Estimated by a model fitted to DFT

| Compound | Case | Method | Remark | Trap level E_t − E_v (+5/+3) [eV] |
|---|---|---|---|---|
| baddeleyite-type hafnium dioxide | N_{O}-Kᵢ associate | ML-HSE06 | shallow levels aren't counted | 1.19 |